Surrogate-model predictions

P6322 Ni3N(0001) on P63/mmc Nb2AlC(0001) by ML-estimated r²SCAN+rVV10 => separation work 5.53 J m⁻²
hexagonal LaZn5(10-10) on a hexagonal NbAu2(11-20) substrate by ML-estimated r²SCAN+rVV10 => separation work 3.06 J m⁻²
hexagonal ScB2(11-20) on an orthorhombic ZnGeN2(010) substrate by ML-estimated r²SCAN+rVV10 (remark: this method failed a lab check: work of separation) => separation work 3.21 J m⁻²
Fd-3m LiGa(100) on I4/m Ta4N5(001) by ML-estimated r²SCAN+rVV10 => separation work 1.89 J m⁻²
hexagonal Mg(0001) on a hexagonal FeSn(0001) substrate by ML-estimated r²SCAN+rVV10 => separation work 2.2 J m⁻²
orthorhombic PtSi(100) on a bcc Nb(110) substrate by ML-estimated r²SCAN+rVV10 => separation work 4.05 J m⁻²
Fd-3m LaRu2(100) on Pm-3n Nb3Au(111) by ML-estimated r²SCAN+rVV10 => separation work 4.23 J m⁻²
orthorhombic Mo2C(111) on a hexagonal TiB2(10-12) substrate by ML-estimated r²SCAN+rVV10 => separation work 4.93 J m⁻²
C2/m Ta2Te3(20-1) on Pnma Fe3C(010) by ML-estimated r²SCAN+rVV10 => separation work 1.55 J m⁻²